Surrogate-model predictions

SiSe2(110) [Ibam] with an AgAlS2(101) [I-42d] overlayer was studied in ML-estimated r2SCAN+rVV10, where its ideal work of separation (W_sep) equals 0.38 J/m2.